crystal	space group	case	functional	remark	transition level above valence band (+1/0) [eV]
tetragonal BeZnGe₂As₄	I4̄, tetragonal	antisite Ge on the Be sublattice	ML-hybrid DFT (HSE06)	further charges may be stable	1.15